Estimates for ideal, clean interfaces

- Nb2Se(100) (C2/m) grown on Pt3Te4(0001) (R-3m): ML-predicted r²SCAN+rVV10 work of interfacial separation 1.12 J/m²
- TiC(100) (Fm-3m) grown on V3Ge(110) (Pm-3n): ML-predicted r²SCAN+rVV10 work of interfacial separation 4.05 J/m²
- Ta2Se3(10-1) (P21/m) grown on ThN(100) (Fm-3m): ML-predicted r²SCAN+rVV10 work of interfacial separation 1.49 J/m²
- Ti3AlC2(0001) (P63/mmc) grown on NbN(100) (Fm-3m): ML-predicted r²SCAN+rVV10 work of interfacial separation 3.58 J/m²
- Pd2B(010) (Pnnm) grown on BaSnO3(100) (Pm-3m): ML-predicted r²SCAN+rVV10 (remark: this method failed a lab check: work of separation) work of interfacial separation 1.45 J/m²
- BaS3(001) (P-421m) grown on BaSiF6(10-10) (R-3m): ML-predicted r²SCAN+rVV10 work of interfacial separation 0.47 J/m²
- Os(0001) (P63/mmc) grown on CuInSe2(110) (I-42d): ML-predicted r²SCAN+rVV10 (remark: this method failed a lab check: work of separation) work of interfacial separation 1.97 J/m²
- MoC(11-20) (P-6m2) grown on NbGe2(0001) (P6222): ML-predicted r²SCAN+rVV10 work of interfacial separation 3.77 J/m²
- AlInAs2(112) (P-4m2) [zincblende (110)] grown on Sr2SnS4(100) (Ama2): ML-predicted r²SCAN+rVV10 work of interfacial separation 0.59 J/m²
- La4Ti3O12(01-12) (R-3) grown on PbSb2O6(11-20) (P-31m): ML-predicted r²SCAN+rVV10 work of interfacial separation 1.26 J/m²
- rock salt-structured LiCl(110) covered by Co(0001): ML-predicted r²SCAN+rVV10 (remark: this method failed a lab check: a work of adhesion's change between two substrates) work of separation (WoS) 0.62 J/m²
- NiSb(10-11) (P63/mmc) grown on SrNb2O6(011) (P21/c): ML-predicted r²SCAN+rVV10 (remark: this method failed a lab check: work of separation) work of interfacial separation 1.11 J/m²
- LaRh2(100) (Fd-3m) grown on LiBr(110) (Fm-3m): ML-predicted r²SCAN+rVV10 (remark: this method failed a lab check: work of separation) work of interfacial separation 0.74 J/m²
- Pt(110) (Fm-3m) grown on SiS2(110) (Ibam): ML-predicted r²SCAN+rVV10 (remark: this method failed a lab check: work of separation) work of interfacial separation 1.04 J/m²
- NbAu2(10-10) (P6/mmm) grown on SrTe(100) (Fm-3m): ML-predicted r²SCAN+rVV10 (remark: this method failed a lab check: work of separation) work of interfacial separation 1.71 J/m²
- P21/m NbSe3(10-1) on I-42d AgInS2(101): ML-predicted r²SCAN+rVV10 (remark: this method failed a lab check: work of separation) work of interfacial separation 0.36 J/m²
- P6/mmm HfB2(10-11) on P63/mmc Tc(10-11): ML-predicted r²SCAN+rVV10 work of interfacial separation 5.23 J/m²
- LiPd(10-10) (P-6m2) grown on ThNi2(10-10) (P6/mmm): ML-predicted r²SCAN+rVV10 work of interfacial separation 3.5 J/m²
- rock salt-structured KBr(001) covered by RuAl(110): ML-predicted r²SCAN+rVV10 (remark: this method failed a lab check: a work of adhesion's change between two substrates) work of separation (WoS) 0.48 J/m²
- B-terminated aluminium diboride-structured HfB2(0001) covered by CuZn(110): ML-predicted r²SCAN+rVV10 (remark: this method has passed no lab check, and failed one on pairs that react) work of separation (WoS) 3.44 J/m²
- Al(100) (Fm-3m) grown on SrHg(100) (Pm-3m): ML-predicted r²SCAN+rVV10 work of interfacial separation 1.82 J/m²
- Li(100) (Im-3m) grown on HfMo2(100) (Fd-3m): ML-predicted r²SCAN+rVV10 work of interfacial separation 2.3 J/m²
- Li3Sb(110) (Fm-3m) grown on Cu3TaSe4(110) (P-43m): ML-predicted r²SCAN+rVV10 work of interfacial separation 0.93 J/m²
- YSi2(103) (I41/amd) grown on FePd(001) (P4/mmm): ML-predicted r²SCAN+rVV10 work of interfacial separation 4.21 J/m²
- MnP-structured NiGe(011) covered by Os(0001): ML-predicted r²SCAN+rVV10 (remark: this method has passed no lab check, and failed one on pairs that react) work of separation (WoS) 3.06 J/m²
- InVO4(010) (Cmcm) grown on SrY2O4(100) (Pnma): ML-predicted r²SCAN+rVV10 work of interfacial separation 0.8 J/m²
- RbAgO(110) (I4/mmm) grown on ZnSnF6(01-12) (R-3): ML-predicted r²SCAN+rVV10 work of interfacial separation 0.59 J/m²
- Li3N(10-10) (P6/mmm) grown on Cs2PbCl6(110) (Fm-3m): ML-predicted r²SCAN+rVV10 work of interfacial separation 1.22 J/m²
- Pm-3m Ni3Si(100) on P63/mmc MoSe2(0001): ML-predicted r²SCAN+rVV10 (remark: this method failed a lab check: work of separation) work of interfacial separation 1.68 J/m²
- Zr3Te(110) (I-4) grown on TiIr3(100) (Pm-3m): ML-predicted r²SCAN+rVV10 work of interfacial separation 5.79 J/m²
- Nb2GaC(0001) (P63/mmc) grown on YSi(111) (Cmcm): ML-predicted r²SCAN+rVV10 work of interfacial separation 3.21 J/m²
- Pt2Si(112) (I4/mmm) grown on RuS2(100) (Pa-3): ML-predicted r²SCAN+rVV10 (remark: this method failed a lab check: work of separation) work of interfacial separation 1.71 J/m²